Estimates for ideal, clean interfaces

Q: What does ML-r2SCAN+rVV10 give for W5Si3-type V5Si3(101) deposited on hexagonal Nb4AlC3(0001)?
A: The ideal work of separation (W_sep) is 4.49 J/m2.